Surrogate-model predictions for known or invented materials

ML-HSE06 run on Sc2CF2 in P-3m1, Ni on C's site (remark: further charges may be stable) finished: transition level above valence band (0/-1) = 1.34 eV
ML-PBEsol run on Al₄Cu₅Sc in P4/mmm, #123 finished: resistivity at 300 K = 9.6 μΩ cm